Formula & Symmetry & Theory & Bulk modulus −V(∂P/∂V) [GPa] \\
\hline
WHf & Amm2 & ML-DFT (r2SCAN) & 185 \\
Bi6GeSe10 & R-3m & ML-r²SCAN+rVV10 & 32 \\
GaCuSrTeO6 & P-1 & ML-DFT (r2SCAN) & 89 \\
Y5RuAg4 & P4/mmm & ML-DFT (r2SCAN) & 78 \\
V3Zn2Ga2 & P-1 & ML-DFT (r2SCAN) & 111 \\
CuNiLaY & Amm2 & ML-DFT (r2SCAN) & 63 \\
Al9Ir2Ca & I4_1/amd & ML-DFT (r2SCAN) & 114 \\
InOsAg2Sc4 & R-3m & ML-DFT (r2SCAN) & 100 \\
Ba4SiRu5Pt12Au & P-4m2 & ML-DFT (r2SCAN) & 134 \\
RhPd3Mo2 & Pmm2 & ML-DFT (r2SCAN) & 254 \\
Y2Ta8MoRh5 & Cmmm & ML-DFT (r2SCAN) & 190 \\
Ta5C4N & I4/m & ML-DFT (r2SCAN) & 329 \\
GeTaF7 & P2_1/m & ML-r²SCAN+rVV10 & 28 \\
Pt3Co5CrCs4 & P31m & ML-DFT (r2SCAN) & 26 \\
Ir2WRh & P4/mmm & ML-DFT (r2SCAN) & 329 \\
CaZn3C4O12 & R32 & ML-DFT (r2SCAN) & 115 \\
Be3Mg8CaS12 & Pnma & ML-r²SCAN+rVV10 & 69 \\
AgPmC2O6 & C2/c & ML-DFT (r2SCAN) & 73 \\
K2S & Fm-3m & ML-r²SCAN+rVV10 & 22 \\
Sn2Ni3Zn12Mg15Ba8 & Pmn2_1 & ML-DFT (r2SCAN) & 36 \\
GaMg8S4N2 & R-3 & ML-r²SCAN+rVV10 & 74 \\
CrO2F & Pc & ML-r²SCAN+U & 34 \\
TaInBaO5 & C2/c & ML-DFT (r2SCAN) & 98 \\
WTa2B2 & P4/mbm & ML-DFT (r2SCAN) & 305 \\